Estimates, from a fitted model

For comparison, Ti3AlWS has an ML-estimated Debye temperature of 340 kelvin.
Quick answer: Ba3Fe has a room-temperature ML-estimated Debye characteristic temperature of 110 K.
Under ambient conditions, SnWS3 has an ML-estimated fundamental gap of 1.15 electronvolts.
Sc6NiSe2 (RT): ML-estimated characteristic Debye temperature = 279 K
Quick answer: Cd4SiS6Co0.0047Fe0.0003 has a room-temperature ML-estimated band gap of 2.7 eV.
In the case of SbI0.9Ni0.1, the room-temperature ML-estimated band gap is 0.81 eV.